| Compound | Symmetry | Case | Functional | Remark | Result |
|---|---|---|---|---|---|
| amorphous Si53H24N19Ga4 at 2.342 g/cm³ | - | - | ML-r²SCAN+rVV10 | a learned potential made the glass | E-modulus 111 GPa |
| interface of Ba0.5Pb0.5Zr0.25Ti0.75O3 with AgSbO3 grown on K0.5Ag0.5Ta0.75Sb0.25O3(001) | - | - | an ML model of a dielectric-dependent hybrid + spin-orbit coupling | this method failed a lab check | VBM of the first layer relative to the second layer 0.15 eV |
| NaEuHfNbO6 | F-43m | - | ML-DFT-r2SCAN | - | estimated bandgap 0.00 eV |
| SiO2-CaO-Ta2O5-B2O3 glass (molar ratio 64.8:23.5:6.1:5.6) | - | - | ML-DFT-r2SCAN | a learned potential made the glass | static relative permittivity εr 6.75 |
| Hf3Pb–Al2O3 interface, with 4.5 interfacial O atoms per nm² | - | - | ML-DFT-r2SCAN | a learned potential made the glass; this method failed a lab check | effective work function (EWF) 3.77 eV |
| Al2HgSiO6 | C2 | - | ML-r²SCANh | - | εs 8.8 |
| ZnO-Ga2O3-In2O3-ZrO2 glass (molar ratio 53.3:24:9.3:13.3) | - | - | ML-r²SCAN+rVV10 | a learned potential made the glass | mass density ρm 5.61 g cm⁻³ |
| SnF7Br (001) | I4/m | - | ML-r²SCAN+rVV10 | - | γ_surf 0.16 J m-2 |
| O65Si23B12 glass (mass density 2.495 g cm⁻³) | - | - | ML-r²SCAN+rVV10 | a learned potential made the glass | E_form -2.55 eV per atom |
| In4IrNiPd2 | Amm2 | - | ML-DFT-r2SCAN | - | ωp 5.43 eV |
| In2ZnTeSe3 | P1 | lithium-on-zinc substitution | ML-DFT-HSE06 | further charges may be stable | transition level ε(−/0) measured from the VBM 0.12 eV |
| Al9Ru2Ba | P6/mmm | - | ML-DFT-r2SCAN | - | shear modulus 50 GPa |
| ZrS3 monolayer/TaN (100) interface | - | - | ML-r²SCAN+rVV10 with HSE06 band edges | this method failed a lab check | electron barrier height 0.06 eV |
| Sn (100)/rock salt-type HfN (110) interface | - | - | ML-r²SCAN+rVV10 | this method failed a lab check | work of separation 2.23 J m-2 |
| In(101) on La2O3(0001) (A-type sesquioxide structure) | - | - | ML-r²SCAN+rVV10 | this method failed a lab check | work of separation 0.62 J m-2 |
| Ca0.5Pb0.5Sn0.75Ti0.25O3/BiGa0.5In0.5O3 on KTaO3(001) | - | - | an ML model of a dielectric-dependent hybrid + spin-orbit coupling | this method failed a lab check | CBM of the second layer relative to the first layer -0.29 eV |
| TaInBi2O7 | Imma | indium vacancy | ML-DFT-HSE06 | further charges may be stable | transition level ε(−/0) measured from the VBM 0.58 eV |
| NaCoH4 | Imma | - | ML-DFT-r2SCAN | - | formation energy -0.12 eV per atom |
| SiO2-K2O-P2O5 glass (molar ratio 69.3:23.5:7.2) | - | - | ML-r²SCAN+rVV10 | a learned potential made the glass | E-modulus 34.6 GPa |
| rhombohedral NaScO2 (0001)/t-ZrO2 (101) | - | - | ML-r²SCAN+rVV10 with HSE06 band edges | - | VBM of the film relative to the substrate 4.34 eV |
| Ta2O5-TiO2-SrO glass (molar ratio 39.9:39.2:21) | - | - | ML-r²SCAN with HSE06's shift | a learned potential made the glass; this method failed a lab check | estimated optical band gap Eg from the Tauc plot 4.38 eV |
| Sc2O3-TiO2 glass (molar ratio 49.3:50.7) | - | - | ML-r²SCAN with HSE06's shift | a learned potential made the glass; this method failed a lab check | estimated optical band gap Eg from the Tauc plot 4.43 eV |
| PtSe2 monolayer/Fe (110) interface | - | - | ML-r²SCAN+rVV10 | - | rigid work of separation 1.81 J m-2 |
| K2IrAgH6 | P-3m1 | neutral K vacancy, K-rich | ML-DFT-r2SCAN | - | E_form 3.07 eV |